Approximate values from a learned model for materials that may not exist (not first-principles results)

compound, space group, functional, spin polarisation of current [%]
Ca2Ru2O7, Fd-3m, ML-r²SCAN, 4
Al2Pt4FeSn, "R-3m, no. 166", ML-r²SCAN, 29
Co3Ni10Ir2Pt5, P3m1, ML-r²SCAN, 35
Ir3Ni9V2LaCa2, "P-1, no. 2", ML-r²SCAN, 6